RhRuV6 in No. 65; ML-r²SCAN; elastic modulus c33: 374 GPa